Estimates, from a fitted model

Columns: ML-estimated Debye temperature [K]; ML-estimated formation enthalpy [eV/atom]; ML-estimated bulk modulus [GPa]; ML-estimated melting temperature [K]; ML-estimated Young's modulus [gigapascals]
hexagonal Ti$_{4.21}$Zr$_{0.79}$Sn$_{3}$ (P6$_{3}$/mcm, hexagonal) = 334 -0.54 107 1893 151
Ag1 Sn1 Tb1 = 268 -0.61 72 1619 106
La1 Ni4 Sn4 = 290 -0.45 103 1359 124
K1 Rb1 S1 = 201 -1.30 20.4 1046 23.6
SnTe3As = 168 -0.15 34.5 722 40.8
B3 Co1 Sr1 = 585 -0.39 128 1847 236
Ag1 Cu4 Ga1 = 288 -0.07 128 1068 117
Nd$_{0.3}$Y$_{0.7}$ = 199 -0.06 37.8 1396 50
Li2 Pd3 Sn1 = 249 -0.63 105 1254 87
Cr1 Hf1 Nb1 V1 Zr1 = 259 -0.09 130 1648 114
Ni$_{4}$Sb$_{7.42}$Sn$_{4.58}$ = 249 -0.22 80 938 107
Cd1 Ga5 Mn6 = 367 -0.16 90 1209 144
SrPd5As3 = 238 -0.65 110 1289 100
Pd2 Sb1 Sc1 = 236 -0.94 121 1722 94
cubic Be13 Tm1 (Fm$\bar{3}$c, cubic) = 891 -0.18 123 1930 276
Nb$_{0.8}$Co$_{0.6}$Ir$_{0.4}$Sb = 320 -0.43 148 1580 179